Rough figures, taken from calculations and perturbed at random.

Based on approximate DFT-r2SCAN, the metastable trap level E_t − E_v (1-/2-) for Ge on Zr's site next to interstitial O in monoclinic ZrO2 (P21/c) is estimated at 1.4 eV.
[approximate PBE0] The metastable trap level E_t − E_v (6+/5+) for a substitutional carbon impurity at the oxygen site (C_{O}) in m-ZrO2 (remark: C_O(+6) may not be converged) is 3.14 eV.
Going by approximate DFT-r2SCAN, the metastable trap level E_t − E_v (1-/2-) for an interstitial hydrogen atom next to a substitutional oxygen impurity at the fluorine site (H_{i}–O_{F}) in fluorite CaF2 should be 5.12 eV.
Using approximate DFT-r2SCAN, we find that the metastable trap level E_t − E_v (2+/1+) for the oxygen self-interstitial next to a substitutional tungsten impurity at the indium site (O_{i}–W_{In}) in InGaZnO4 (#10, long-range-ordered alloy) is 0.24 eV.
For an interstitial hydrogen atom next to a substitutional strontium impurity at the zirconium site (H_{i}–Sr_{Zr}) in monoclinic ZrO2 (#14) (remark: the host may rearrange around Sr_Zr–H_i(+1)), the approximate DFT-r2SCAN metastable trap level E_t − E_v (1+/0) is about 0.5 eV.
In this work, the metastable trap level E_t − E_v (1+/0) for the oxygen self-interstitial next to a substitutional germanium impurity at the gallium site (O_{i}–Ge_{Ga}) in beta-Ga2O3 (#12) at the approximate DFT-r2SCAN level is about 1.92 eV.
If you need the metastable trap level E_t − E_v (2+/1+) for an oxygen vacancy (V_{O}) in rutile GeO2, approximate DFT-r2SCAN gives about 2.2 eV.
If approximate DFT-r2SCAN is used for a substitutional nitrogen impurity at the oxygen site next to a substitutional boron impurity at the magnesium site (N_{O}–B_{Mg}) in rock salt MgO, the resulting metastable trap level E_t − E_v (0/1-) is about 5.26 eV.
Question: For an interstitial oxygen atom next to a substitutional carbon impurity at the silicon site (O_{i}–C_{Si}) in β-Si3N4 (remark: C_Si–O_i can rearrange into a lower defect), what is the metastable trap level E_t − E_v (1-/2-) in approximate DFT-HSE06? Answer: 2.44 eV.
The table lists the approximate DFT-r2SCAN metastable trap level E_t − E_v (1+/0) for a substitutional nitrogen impurity at the oxygen site (N_{O}) in anatase TiO2 (#141) as about 1.24 eV.
The approximate DFT-HSE06 metastable trap level E_t − E_v (1+/0) for an oxygen vacancy next to a substitutional calcium impurity at the hafnium site (V_{O}–Ca_{Hf}) in baddeleyite-type HfO2 is about 0.9 eV.
For the metastable trap level E_t − E_v (2+/1+) for B on Ga's site next to interstitial Ga in wurtzite GaN (P63mc), the approximate DFT-HSE06 value is about 1.37 eV.
The metastable trap level E_t − E_v (2+/1+) for an interstitial hydrogen atom next to a substitutional silicon impurity at the indium site (H_{i}–Si_{In}) in zinc blende InP (#216), according to approximate DFT-HSE06, is 1.52 eV.
Our approximate DFT-HSE06 estimate of the metastable trap level E_t − E_v (2-/3-) for a substitutional silicon impurity at the aluminum site next to a substitutional calcium impurity at the aluminum site (Si_{Al}–Ca_{Al}) in corundum (Al2O3) is 8.1 eV.
